Rough figures, taken from calculations and perturbed at random.

The approximate HSE06 functional places the maximum saddle-point energy of jumps in which the solute moves for V_Si-mediated Te_Si diffusion in hexagonal CSi (P63mc, 4H, -2 charge state) at about 2.89 eV.
Approximate r²SCAN E_bind of the vacancy-impurity complex (attractive if > 0) for V_Al-mediated Nb_Al diffusion in cubic Al (Fm-3m, fcc): 0.2 eV.
Density functional theory with approximate HSE06 + spin-orbit coupling puts the ΔE_v (Al0.3125Ga0.6875As relative to In0.375Ga0.625As0.0625P0.9375) for the junction between Ga0.6875Al0.3125As and In0.375Ga0.625As0.0625P0.9375 on a (001) GaAs substrate at 0.20 eV.
The approximate r2SCAN+rVV10 with HSE06 band edges functional places the ΔE_c (CaI2 relative to SnS2) for the 2D heterostructure CaI2/SnS2 at about 2.7 eV.
In the approximate HSE06 description of La on Hf's site next to La on Hf's site in HfO2 (Pca21), the binding energy of the complex (positive means attraction) for neutral pair from neutral constituents is about 0.79 eV.
System: a-Hf0.8Pr0.2O1.9 on a GaN substrate (remark: a learned potential made the glass; this method failed a lab check: barrier for electrons; 4f levels left out); functional: approximate r2SCAN with hybrid band edges; conduction band offset (CBO, Hf0.8Pr0.2O1.9 relative to GaN): about 1.40 eV.
We consider interstitial Ru (Ru_i) diffusion in tetragonal tin oxide SnO2 (P42/mnm, rutile, +3 charge state, unpaired electrons: 1) (remark: r2SCAN's barrier changed by -0.32 eV from the smaller supercell to the larger, so it may not be converged in the cell's size; If the spin changes on the way, to 3 unpaired electrons, the barrier in r2SCAN could be as low as 1.95 eV; If the spin changes on the way, to 3 unpaired electrons, the barrier in HSE06 could be as low as 2.03 eV), for which the approximate HSE06 energy barrier for migration along [1 -1 0] is about 2.12 eV.
As for As on the Ga site paired with a Sn substitutional on Ga in ZB AsGa, the charge-state transition level (+/2+) under the CBM with approximate HSE06 comes out at 0.9 eV.
In the approximate PBE0 description of a Ca substitutional on Al in α-Al2O3 (R-3c), the acceptor ionization energy (−/0) is 1.00 eV.
The ΔE_c (In0.875Al0.125As relative to In0.5625Al0.4375As0.3125P0.6875) for the junction between In0.5625Al0.4375As0.3125P0.6875 and Al0.125In0.875As on a (001) InP substrate, according to approximate HSE06 + spin-orbit coupling, is -0.60 eV.
Evaluating the ΔE_c (WSeS relative to HfSe2) for the 2D heterostructure WSeS/HfSe2 with approximate r2SCAN+rVV10 with HSE06 band edges gives 0.4 eV.
We report the approximate r2SCAN (VASP, relaxed) change in electron barrier height (ΔΦ_B,n) for silicon contacted by amorphous Ti0.50Si0.50 (wide sample 9) with S in place of Si at site 8 of plane 4 (4 neighboring Si atoms) as -0.6 eV.
System: F on O's site next to interstitial H in bixbyite In2O3 (Ia-3); functional: approximate HSE06; binding energy of the complex (positive means attraction) for Fermi level in the middle of the gap: -0.3 eV.
